CaYNi2Ge2 (P-3m1) / ML-r²SCAN / interband ε2 (0.75 eV) 27.2